Estimated by a model fitted to DFT

Within ML-estimated r2SCAN+rVV10, hexagonal MoC(101̄0) covered by bcc Mo(100) is found to have an interface separation energy of 5.47 J m-2.